Crystal, Space group, Case, Functional, Result
HgZn4S5, I-4, -, ML-GW (G0W0 from HSE06), predicted band-gap energy 3.07 eV
ordered ThMg₁.₅Cd₀.₅, "P6₃/mmc, hexagonal", (11-20) slab, ML-r2SCAN+rVV10, surface energy per unit area 1.21 J/m2